However they are worded, all statements below give machine-learned estimates of the named method's results, not calculations or measurements. Some random noise has been added.

Based on estimated HSE06, the full dissociation energy (cost of separating the cluster into a vacancy and individual dopants, all neutral) for a cluster of two Sb and two N substituted next to a vacancy in Ge is estimated at about 6.3 eV.
If estimated r2SCAN is used for substitutional Ga at the interface between Ag and Si(110) (remark: an idealized interface), the resulting best-site segregation energy is -0.8 eV.
[estimated HSE06] The neutral-state binding energy for the 1NN complex of an interstitial Na atom with the Sc_Si substitutional defect in SiGe is about 1.8 eV.
Entry for Au(001) on LiTaO3(10-10) (lithium niobate structure) with an amount of Mg equivalent to 1.18 ML between them (remark: this method failed a lab check: a work of adhesion's change between two substrates): estimated r2SCAN+rVV10 work of separation (relaxed, with the impurity staying on whichever surface gives the lower energy) = 0.73 J/m².
According to estimated r2SCAN+rVV10, the relaxed work of separation (cost per unit area of detaching the film, with the impurity on the more favourable face) for the In(101)/V-ended aluminium diboride-type VB2(0001) boundary decorated with 8.6e14 H atoms per square centimetre (remark: this method has passed no lab check, and failed one on pairs that react) equals 1.66 J/m2.
For the defect-pair binding energy of a vacant Ga site in zinc-blende GaP after capturing one F atom in an interstitial position (remark: all defects neutral), estimated HSE06 yields 2.8 eV.
The estimated HSE06 number for the neutral complex binding energy of a pair of adjacent defects in Ge (Fd-3m) comprising a single Al interstitial and one Ba atom in place of a host Ge atom is 2.3 eV.
With the estimated HSE06 functional, the neutral-state binding energy for the N adatom adjacent to an extra O atom on the monolayer in monolayer MoSe2 works out to 1.91 eV.
In this work, the pair binding energy (energy of the isolated neutral defects minus that of the neutral pair) for a complex of an interstitial Li atom and Li occupying one Hf site at nearest-neighbour separation in Hf0.5Zr0.5O2 in hafnia's polar orthorhombic form, with Hf and Zr in alternate (001) planes at the estimated HSE06 level is about 5.34 eV.
Note that the estimated r2SCAN energy of segregation (dopant at the optimal interface site minus dopant in the semiconductor) for one Ag atom in an interstitial position at the interface that SiGe(001) forms with Pt2Si (ThH2 type) (remark: an idealized interface) is -2.0 eV.
The neutral-pair binding energy (positive when the pair is more stable than its separate neutral parts) obtained with estimated HSE06 for substitutional vanadium immediately neighbouring F on a host lattice site in silicon is about 2.5 eV.
Density functional theory with estimated HSE06 puts the defect-pair binding energy for Cu on the Ga sublattice immediately neighbouring Sb on the P sublattice in zinc-blende GaP (remark: all defects neutral) at 0.2 eV.
At the estimated HSE06 level, the complex binding energy (sum of the two neutral formation energies minus that of the neutral pair) for vanadium occupying one Si site and the Ru_i defect side by side in SiGe, ordered as zinc blende (the real alloy is random) is 1.53 eV.
